(NH$_4$)(N$_3$) (Pmna, no. 53) by ML-r2SCAN+rVV10 -> conduction-band effective mass 1.53 m_0
Ca$_4$TiAs$_4$ (P$\bar{4}$3n, no. 218) by ML-QSGW -> estimated E$_g$ 2.48 eV
NaTa$_x$Sb$_{1-x}$O$_3$ (x = 0.25)/SrHfO$_3$ heterojunction grown on PrScO$_3$(001) by an ML model of a dielectric-dependent hybrid + SOC (remark: this method failed a lab check) -> valence band discontinuity ΔE$_v$ (positive if higher in NaTa$_{0.25}$Sb$_{0.75}$O$_3$) -0.03 eV
AlGaN$_2$ (000$\bar{1}$)/Hf$_2$Si interface by ML-r2SCAN with HSE06 band edges (remark: this method failed a lab check) -> barrier height Φ$_{Bn}$ 1.54 eV
amorphous Zr$_{0.81}$La$_{0.19}$O$_{1.91}$ by ML-r2SCAN+rVV10 (remark: a learned potential made the glass) -> formation energy -3.71 eV/atom
Ca2TiO4 (Fd-3m), at 300 K by ML-r2SCAN meta-GGA -> κ$_L$ (isotopically pure) 12.8 W m-1 K-1
crystalline Nb$_3$HfC$_4$ gate electrode on amorphous ZrO$_2$, with 7 O/nm² at the interface by ML-r2SCAN meta-GGA (remark: a learned potential made the glass; this method failed a lab check) -> effective workfunction Φ$_{eff}$ 3.86 eV
Zr3Ag4Cr4 (I-42m) by ML-HSE06 hybrid DFT -> estimated E$_g$ 0.00 eV
amorphous Si37Sb5Te39Se19 by ML-r2SCAN+D3 (remark: a learned potential made the glass) -> formation energy -0.09 eV/atom
amorphous In$_{0.64}$Sn$_{0.17}$Ti$_{0.1}$Zn$_{0.09}$O$_{1.59}$ by ML-r2SCAN+rVV10 (remark: a learned potential made the glass) -> elastic modulus 111 GPa
Cs$_2$Au$_2$Cd (Immm, no. 71), V$_{\mathrm{Cs}}$ migration, path: the easiest by ML-r2SCAN+rVV10 on a learned potential's paths -> activation energy for migration 0.34 eV
scheelite CaWO$_4$, (110) slab, from the bulk band edges by ML-HSE06 hybrid DFT -> IP 8.70 eV
amorphous La$_{0.75}$Nb$_{0.25}$O$_{1.75}$ by ML-r2SCAN with HSE06's shift (remark: a learned potential made the glass; this method failed a lab check) -> estimated Tauc gap 4.67 eV
Ca3Si2As4 (P21/c), (141) surface, from the bulk band edges by ML-r2SCAN meta-GGA -> IP 4.33 eV
CrAsS (Pmn2$_1$, no. 31), (010) slab by ML-r2SCAN meta-GGA -> workfunction 5.13 eV
Ba$_4$Mn$_2$O$_7$ (Cmce, no. 64) by ML-r2SCAN+U -> conduction-band effective mass 4.8 m_0
amorphous Te$_{0.71}$Si$_{0.2}$Ge$_{0.09}$ by ML-r2SCAN+rVV10 (remark: a learned potential made the glass) -> formation energy 0.05 eV/atom
Al$_2$SbP (P$\bar{4}$m2, no. 115) by ML-r2SCAN+rVV10 -> hole eff. mass 0.39 m_0
amorphous Zr$_{0.83}$P$_{0.17}$O$_{2.08}$ by ML-r2SCAN with HSE06's shift (remark: a learned potential made the glass; this method failed a lab check) -> estimated Tauc gap 5.19 eV
SrBe$_2$S$_3$ (P$\bar{3}$m1, no. 164), vanadium-for-Be substitution by ML-HSE06 hybrid DFT (remark: further charges may be stable) -> E(0/+1) - E$_{VBM}$ 1.22 eV
Co$_5$O$_3$(PO$_4$)$_3$ (C2, no. 5) by ML-r2SCAN meta-GGA -> formation energy per atom -1.74 eV/atom
amorphous SiO$_2$/HfO$_2$ gate stack with 75% Ag–25% Mo oxide dipole layer by ML-r2SCAN meta-GGA (remark: a learned potential made the glass; this method failed a lab check; the HfO2 is largely crystalline) -> Vth change -0.859 V
Ti10Ge7 (P-31m) by ML-r2SCAN meta-GGA -> bulk modulus B$_0$ 139 GPa
Sr on ZnO(10-10) by ML-r2SCAN meta-GGA -> specific interface energy γ$_i$ -4.59 J/m^2